Estimated by a model fitted to DFT

surrogate r2SCAN+rVV10 predicts that P21/m Pt6Si5(001) on Pm-3m FeRh(111) has an interface separation energy of 3.77 J/m2.

surrogate r2SCAN+rVV10 predicts that the PdCoO2(01-15)/FeNi(101) interface has an interface separation energy of 3.01 J/m2.

surrogate r2SCAN+rVV10 gives the PdCu3(100)/PdSe2(001) interface (remark: this method failed a lab check: work of separation) an interface separation energy of 1.6 J/m2.

surrogate r2SCAN+rVV10 gives P63/mmc PtSb(10-10) on Fd-3m Si(100) (remark: this method failed a lab check: work of separation) an interface separation energy of 1.75 J/m2.